| crystal | space group | method | energy distance from the lowest conduction band to the next [eV] |
|---|---|---|---|
| Fr2NaLuI6 | Fm-3m | ML-r²SCAN+rVV10 | 0.02 |
| Ga2SnSe6 | C2/c | ML-r²SCAN+rVV10 | 0.16 |
| Cs2MgSr2F8 | R-3m | ML-DFT (r2SCAN) | 1.08 |
| Ge2SiSe6 | Ibam | ML-r²SCAN+rVV10 | 0.26 |